# Learned estimates of DFT results for possibly hypothetical materials (not simulated directly)

ML-r²SCAN run on Y3Co3Al in Cmcm finished: shear elastic modulus = 29 GPa
ML-r²SCAN run on CuNi3Se4 in P-4m2 (remark: without LO-TO splitting) finished: maximum zone-center phonon frequency (no LO-TO splitting) = 277 cm-1
ML-HSE run on tetragonal CaMg2MnF8 in No. 82 finished: estimated VBM–CBM gap = 6.6 eV
ML-r²SCAN run on amorphous Mg50Al43Si7 oxide (remark: a learned potential made the glass) finished: ΔEf = -3.0 eV/atom
ML-r2SCAN+rVV10 with HSE06 band edges run on Pt (001)/TeO2 (100) interface finished: Schottky barrier to the conduction band = 2.3 eV
ML-PBEsol+U run on orthorhombic Co2FeSbO6 in No. 33 finished: electronic dielectric constant = 5.7
ML-r2SCAN+rVV10 with HSE06 band edges run on Rh (100) contact on Pb2O3 (100) (remark: this method failed a lab check) finished: Schottky barrier to the conduction band = 0.5 eV
ML-r²SCAN run on Al4TiO8 in C2/m, Al and Ti on each other's sites, charge: 0 finished: total energy change on exchanging the positions of two nearby atoms = 0.3 eV